Rough figures, taken from calculations and perturbed at random

crystal & space group & system & method & remark & result \\
\hline
4H-SiC & P63mc & B on C's site next to interstitial F & approximate HSE06 & - & transition level (0/−2) below E$_c$ 1.02 eV \\
β-Si$_3$N$_4$ & P6$_3$/m, #176 & O-vacancy pair ($\mathrm{O_{N}}$–$\mathrm{Vac_{N}}$) & approximate HSE06 & O_N–v_N(-2) has rearranged away from the named sites & double acceptor level (−1/−2) below E$_c$ 1.27 eV \\